RbKHgCl$_{4}$ (space group P2$_{1}$/m) by ML-r2SCAN+rVV10 => incompressibility 16 GPa